Estimates, from a fitted model

Table. ML-estimated melting temperature [K].
Ba0.7Sr0.3F2 is 1600
K4GeTe3 is 960
Br17Nb3Te3 is 610
Li10Sn3 is 1100
In2Ti [P63/mmc] is 1300
Ru0.11S0.89O2 is 480
K2CdSnS4 is 1100
Ag3La2Sn20Yb9 is 1200
Tb26Fe8Sb9 is 1500
NdScSe3 [Pnma] is 1700
Gd2O2Pd3 is 1800
CeSi2Ti2 is 2000
B6Zr is 2600
Ag3I6Pr is 780
stibine [Pnma] is 240
Sc2Cu is 1200